According to ML-r²SCAN, Dy2NiPd2 (Immm) has a figure of merit ρλ along the optimal transport axis of 12.1 ×10⁻¹⁶ Ω m².
At the ML-r²SCAN level, Ca6Ag2S (P21/c, No. 14) shows a figure of merit ρλ along the optimal transport axis of 27.2 ×10⁻¹⁶ Ω m².
According to ML-r2SCAN+rVV10, Ba2PtSbP (P4/mmm, No. 123) has a figure of merit ρλ along the optimal transport axis of 12.0 ×10⁻¹⁶ Ω m².
At the ML-r²SCAN level, Y2Zn19InRu2Au3 (Cmcm, No. 63) shows a figure of merit ρλ along the optimal transport axis of 16.0 ×10⁻¹⁶ Ω m².
At the ML-r²SCAN level, KRh2O4 (Pmmn, No. 59) shows a figure of merit ρλ along the optimal transport axis of 31.9 ×10⁻¹⁶ Ω m².
At the ML-r²SCAN level, In7FeSiNi9 (Cmmm) shows a figure of merit ρλ along the optimal transport axis of 12.4 ×10⁻¹⁶ Ω m².
According to ML-r²SCAN, Sr2NiZn (P4/mmm, No. 123) has a figure of merit ρλ along the optimal transport axis of 13.9 ×10⁻¹⁶ Ω m².
According to ML-r²SCAN, MgZn6Pt8 (R-3) has a figure of merit ρλ along the optimal transport axis of 14.0 ×10⁻¹⁶ Ω m².
According to ML-r2SCAN+rVV10, SrCu2Sb2O4Se2 (I4/mmm, No. 139) has a figure of merit ρλ along the optimal transport axis of 21.9 ×10⁻¹⁶ Ω m².
At the ML-r²SCAN level, BaFeRhAs2 (I-4m2, No. 119) shows a figure of merit ρλ along the optimal transport axis of 23.5 ×10⁻¹⁶ Ω m².
According to ML-r²SCAN, MnPt7Sb2Fe2 (I4/mmm, No. 139) has a figure of merit ρλ along the optimal transport axis of 12.4 ×10⁻¹⁶ Ω m².
At the ML-r²SCAN level, La6Pd2Al (P-62m, No. 189) shows a figure of merit ρλ along the optimal transport axis of 21.8 ×10⁻¹⁶ Ω m².
At the ML-r²SCAN level, LaNiCN (P4/nmm, No. 129) shows a figure of merit ρλ along the optimal transport axis of 12.7 ×10⁻¹⁶ Ω m².
According to ML-r²SCAN, Ni8Zn2As (Immm, No. 71) has a figure of merit ρλ along the optimal transport axis of 10.5 ×10⁻¹⁶ Ω m².
At the ML-r²SCAN level, Y12Ge2PS9 (C2/m, No. 12) shows a figure of merit ρλ along the optimal transport axis of 18.3 ×10⁻¹⁶ Ω m².
At the ML-r²SCAN level, Ag2ScPd (P4/mmm, No. 123) shows a figure of merit ρλ along the optimal transport axis of 11.6 ×10⁻¹⁶ Ω m².
At the ML-r²SCAN level, V2Co3In (P-1, No. 2) shows a figure of merit ρλ along the optimal transport axis of 21.4 ×10⁻¹⁶ Ω m².
According to ML-r²SCAN, Al4C3As (P63/mmc, No. 194) has a figure of merit ρλ along the optimal transport axis of 16.1 ×10⁻¹⁶ Ω m².
At the ML-r²SCAN level, NbMnFe14 (Cmmm, No. 65) shows a figure of merit ρλ along the optimal transport axis of 10.2 ×10⁻¹⁶ Ω m².
At the ML-r²SCAN level, Lu3Co2Ir (P4/mmm) shows a figure of merit ρλ along the optimal transport axis of 19.7 ×10⁻¹⁶ Ω m².
At the ML-r2SCAN+rVV10 level, AgSbTe3 (P21/m) shows a figure of merit ρλ along the optimal transport axis of 25.7 ×10⁻¹⁶ Ω m².
At the ML-r²SCAN level, Sn3Ru2Ga4 (C2/m, No. 12) shows a figure of merit ρλ along the optimal transport axis of 17.9 ×10⁻¹⁶ Ω m².
At the ML-r²SCAN level, Pt2Cu4Au5 (C2/m, No. 12) shows a figure of merit ρλ along the optimal transport axis of 10.4 ×10⁻¹⁶ Ω m².
According to ML-r2SCAN+rVV10, PtCr2Te6 (P-31m) has a figure of merit ρλ along the optimal transport axis of 22.5 ×10⁻¹⁶ Ω m².